Machine-learning estimates, not calculations

With ML-predicted r²SCAN+rVV10, we obtain for AlB2-type ThNi2(10-10) grown on cubic InP(110) (remark: this method failed a lab check: work of separation) a work of separation W_sep of 3.1 J/m^2. With ML-predicted r²SCAN+rVV10, we obtain for P-3m1 BaMg2P2(10-11) on Cmce Ba2PdF6(111) a work of separation W_sep of 0.7 J/m^2. With ML-predicted r²SCAN+rVV10, we obtain for cubic ZrMo2(100) grown on orthorhombic NaAlF4(010) (remark: this method failed a lab check: work of separation) a work of separation W_sep of 0.6 J/m^2. Calculations on α-W(100) grown on cubic SnTe(100) with ML-predicted r²SCAN+rVV10 (remark: this method failed a lab check: work of separation) yield a work of separation W_sep of 3 J/m^2. Calculations on P6222 TaGe2(0001) on P-3m1 CaCd2P2(0001) with ML-predicted r²SCAN+rVV10 (remark: this method failed a lab check: work of separation) yield a work of separation W_sep of 1.3 J/m^2. With ML-predicted r²SCAN+rVV10, we obtain for L12-ordered CuAu3(110) grown on cubic perovskite RbGeI3(110) (remark: this method failed a lab check: work of separation) a work of separation W_sep of 0.7 J/m^2. Calculations on half-Heusler TaRuSb(110) grown on tetragonal La2O2Te(103) with ML-predicted r²SCAN+rVV10 yield a work of separation W_sep of 1.4 J/m^2. Calculations on cubic Yb(111) grown on hexagonal GaN(0001)A with ML-predicted r²SCAN+rVV10 (remark: this method failed a lab check: work of separation) yield a work of separation W_sep of 3.2 J/m^2. Calculations on hexagonal TiB2(10-12) grown on tetragonal Pt2Si(101) with ML-predicted r²SCAN+rVV10 yield a work of separation W_sep of 3.5 J/m^2. Calculations on cubic NiAl(110) grown on trigonal Ta2C(10-10) with ML-predicted r²SCAN+rVV10 yield a work of separation W_sep of 4.3 J/m^2. With ML-predicted r²SCAN+rVV10, we obtain for cubic SrS(100) grown on hexagonal LaSeF(10-10) a work of separation W_sep of 0.7 J/m^2. With ML-predicted r²SCAN+rVV10, we obtain for rhombohedral Bi(01-12) grown on cubic ZrRh3(110) a work of separation W_sep of 2.9 J/m^2. Calculations on cubic TmAu(110) grown on monazite-type LaVO4(001) with ML-predicted r²SCAN+rVV10 (remark: this method failed a lab check: work of separation) yield a work of separation W_sep of 1.6 J/m^2. With ML-predicted r²SCAN+rVV10, we obtain for cubic LaMg2(111) grown on cubic AcH2(111) a work of separation W_sep of 1.2 J/m^2. With ML-predicted r²SCAN+rVV10, we obtain for orthorhombic CaZrO3(001) grown on rhombohedral RbLaO2(10-14) a work of separation W_sep of 0.6 J/m^2. With ML-predicted r²SCAN+rVV10, we obtain for tetragonal ZrAl3(001) grown on cubic VH2(110) a work of separation W_sep of 2.7 J/m^2.